Estimated by a model fitted to DFT

α-quartz SiO2 (P3221), Ba on Si's site next to C on O's site
functional: estimated HSE06
E_bind (neutral pair from neutral constituents, > 0 is attractive): 5.2 eV

Si, Ca on a lattice site neighboring Sn on a lattice site
functional: estimated HSE06
remark: shallow levels aren't counted
donor level (1+/0) above Ev: 0.21 eV

HfZrO4 (Pc), Y on Hf's site next to Zn on Hf's site, an ordered alloy
functional: estimated HSE06
E_bind (EF at midgap, > 0 is attractive): -0.2 eV

wurtzite AlN (P63mc), Te on N's site next to interstitial Be
functional: ML-estimated HSE06
E_bind (Te_N^0 + Be_i^0 -> (Te_N-Be_i)^0, > 0 is attractive): 0.81 eV